Estimated by a model fitted to DFT

At the ML-r²SCAN+rVV10 level, FeRh(110) (Pm3̄m)/HfW₂(110) (Fd3̄m) shows a work of interfacial separation of 4.8 J m-2.